| Formula | Symmetry | Method | Total density of states (TDOS) at E<sub>F</sub> [per eV per atom] |
|---|---|---|---|
| Ca<sub>13</sub>Mg<sub>4</sub>Pd<sub>11</sub>Rh<sub>2</sub> | Pmma, No. 51 | ML-r2SCAN meta-GGA | 0.362 |